Surrogate-model predictions for possibly hypothetical materials (not first-principles results).

Task: estimate the ML-r²SCAN+rVV10, against HSE06's band edges result for a Li_Mg center in Hf5PtMg6I36 (space group P321).
Answer: defect's deepest level, from the nearer band edge 0.74 eV

Q: What does ML-r²SCAN+rVV10, against HSE06's band edges give for a P_i center in ordered Hg0.25Cd0.75S (space group P-43m)?
A: The defect's deepest level, from the nearer band edge is 0.65 eV.

Task: estimate the ML-r²SCAN, against HSE06's band edges result for Cs on Ca's site in CaAs2O6 (space group P-31m).
Answer: defect's deepest level, from the nearer band edge 1.74 eV

Task: estimate the ML-r²SCAN, against HSE06's band edges result for a Rh_Ta center in ordered LiTa0.5Nb0.5O3 (space group R3).
Answer: defect's deepest level, from the nearer band edge 2.39 eV

Q: What does ML-r²SCAN, against HSE06's band edges give for a Tl_Zn center in ZnH2C4O4 (space group C2/c)?
A: The defect's deepest level, from the nearer band edge is 2.19 eV.

Task: estimate the ML-r²SCAN, against HSE06's band edges result for a Be_i center in TaAg3Te3Se (space group R3m).
Answer: defect's deepest level, from the nearer band edge 0.66 eV

Task: estimate the ML-r²SCAN, against HSE06's band edges result for a Ni_Mg center in PdMgSm2O6 (space group P2_1/c) (remark: 4f levels left out).
Answer: defect's deepest level, from the nearer band edge 0.96 eV

Q: What does ML-r²SCAN, against HSE06's band edges give for Mg on Sc's site in Sc2GeO5 (space group C2/c)?
A: The defect's deepest level, from the nearer band edge is 1.23 eV.